ML-r2SCAN+rVV10 gives I41/a BaWO4(001) on Fm-3m Rh2P(110), fit 2 (remark: this method failed a lab check) a work per unit area to separate the interface into two free surfaces of 0.9 J/m^2.
ML-r2SCAN+rVV10 gives Cu (100) [Fm-3m] on top of Li₃As (0001) [P6₃/mmc] (remark: this method failed a lab check) a work per unit area to separate the interface into two free surfaces of 1.1 J/m^2.
ML-r2SCAN+rVV10 predicts that Pmc21 AlInN2(010) [wurtzite (10-10)] on Fdd2 Ba3P4(110) (remark: this method failed a lab check) has a work per unit area to separate the interface into two free surfaces of 1.2 J/m^2.
ML-r2SCAN+rVV10 gives Au (111) [Fm-3m] on top of La₂O₂Te (101) [I4/mmm] (remark: this method failed a lab check) a work per unit area to separate the interface into two free surfaces of 0.8 J/m^2.
ML-r2SCAN+rVV10 predicts that LaAsTe (001) [Pnma] on top of SrO (100) [Fm-3m] (remark: this method failed a lab check) has a work per unit area to separate the interface into two free surfaces of 0.8 J/m^2.
ML-r2SCAN+rVV10 predicts that ZnSe₂ (110) [Pa-3] on top of ZrS₃ (001) [P2₁/m] (remark: this method failed a lab check) has a work per unit area to separate the interface into two free surfaces of 0.2 J/m^2.
ML-r2SCAN+rVV10 gives Pm-3m HoMg(100) on I-42d ZnSnP2(110) (remark: this method failed a lab check) a work per unit area to separate the interface into two free surfaces of 3.1 J/m^2.
ML-r2SCAN+rVV10 predicts that Zn (0001) [P6₃/mmc] on top of MoTe₂ (0001) [P6₃/mmc] (remark: this method failed a lab check) has a work per unit area to separate the interface into two free surfaces of 0.5 J/m^2.
ML-r2SCAN+rVV10 gives CuAlS₂ (110) [I-42d] on top of MoO₂ (010) [P2₁/c] (remark: this method failed a lab check) a work per unit area to separate the interface into two free surfaces of 1.0 J/m^2.
ML-r2SCAN+rVV10 gives Zr₂Se (100) [Pnnm] on top of NdOBr (001) [P4/nmm] (remark: this method failed a lab check) a work per unit area to separate the interface into two free surfaces of 0.4 J/m^2.
ML-r2SCAN+rVV10 gives Pm-3m ScPt(111) on Aea2 Si2CN4(100) (remark: this method failed a lab check) a work per unit area to separate the interface into two free surfaces of 1.9 J/m^2.
ML-r2SCAN+rVV10 gives Cu₂O (111) [Pn-3m] on top of HfZrO₄ (10-2) [P2₁] [ferroelectric hafnia (210)] (remark: this method failed a lab check) a work per unit area to separate the interface into two free surfaces of 1.6 J/m^2.
ML-r2SCAN+rVV10 gives MnS (100) [Fm-3m] on top of GaSe (0001) [P6₃/mmc], fit 2 (remark: this method failed a lab check) a work per unit area to separate the interface into two free surfaces of 0.3 J/m^2.
ML-r2SCAN+rVV10 predicts that InSe (0001) [R3m] on top of CuInS₂ (101) [I-42d], fit 2 (remark: this method failed a lab check) has a work per unit area to separate the interface into two free surfaces of 0.2 J/m^2.
ML-r2SCAN+rVV10 gives AlGa₃N₄ (010) [Cm] [wurtzite (11-20)] on top of BaZnO₂ (0001) [P3₁21] (remark: this method failed a lab check) a work per unit area to separate the interface into two free surfaces of 2.1 J/m^2.
ML-r2SCAN+rVV10 predicts that Ti₂AlN (0001) [P6₃/mmc] on top of Ba₂OTe (001) [P4/nmm] (remark: this method failed a lab check) has a work per unit area to separate the interface into two free surfaces of 1.0 J/m^2.
ML-r2SCAN+rVV10 gives Tm (10-10) [P6₃/mmc] on top of CaHBr (001) [P4/nmm] (remark: this method failed a lab check) a work per unit area to separate the interface into two free surfaces of 0.4 J/m^2.
ML-r2SCAN+rVV10 predicts that Fd-3m LiGa(110) on Fm-3m CaF2(111) (remark: this method failed a lab check) has a work per unit area to separate the interface into two free surfaces of 0.5 J/m^2.
ML-r2SCAN+rVV10 gives Ag (111) [Fm-3m] on top of TiNiSn (110) [F-43m] (remark: this method failed a lab check) a work per unit area to separate the interface into two free surfaces of 2.3 J/m^2.
ML-r2SCAN+rVV10 predicts that Ir (111) [Fm-3m] on top of NaF (100) [Fm-3m] (remark: this method failed a lab check) has a work per unit area to separate the interface into two free surfaces of 0.5 J/m^2.
ML-r2SCAN+rVV10 predicts that BiOCl (001) [P4/nmm] on top of In (101) [I4/mmm] (remark: this method failed a lab check) has a work per unit area to separate the interface into two free surfaces of 0.4 J/m^2.
ML-r2SCAN+rVV10 gives GaS (0001) [P6₃/mmc] on top of MgCu₂ (110) [Fd-3m], fit 4 (remark: this method failed a lab check) a work per unit area to separate the interface into two free surfaces of 0.7 J/m^2.
ML-r2SCAN+rVV10 gives NiSi (001) [Pnma] on top of BaHfN₂ (001) [P4/nmm] (remark: this method failed a lab check) a work per unit area to separate the interface into two free surfaces of 1.7 J/m^2.
ML-r2SCAN+rVV10 gives C2/c Y2GeO5(20-1) on R-3m La2GeI2(0001), fit 2 (remark: this method failed a lab check) a work per unit area to separate the interface into two free surfaces of 0.3 J/m^2.